Rough figures, taken from calculations and perturbed at random

We ran approximate HSE06 on the C_O–Ti_Hf complex in monoclinic HfO2 and found that its binding energy (positive if they attract) (C_O(+4) + Ti_Hf(0) → C_O–Ti_Hf(+4)) is 0.2 eV.